Properties predicted by machine learning for known or invented materials (not simulated directly)

Mg3Ni2Rh in P-3m1 by ML-DFT (r2SCAN) => root-mean-square Fermi velocity 6.77 ×10⁵ m/s
Nd2CoAlO6 in R-3 by ML-r2SCAN+U => vibrational free energy at 600 K -37 meV atom⁻¹